Within ML-r2SCAN, Mg3PdPt (Cmcm) is found to have a G of 37.5 GPa.
titanium niobium zirconium hafnium oxide glass (Nb/(Ti+Nb+Zr+Hf) = 0.25, Zr/(Ti+Nb+Zr+Hf) = 0.17, Hf/(Ti+Nb+Zr+Hf) = 0.11) was studied in ML-r2SCAN+rVV10 (remark: a learned potential made the glass), where its Young's modulus equals 115 GPa.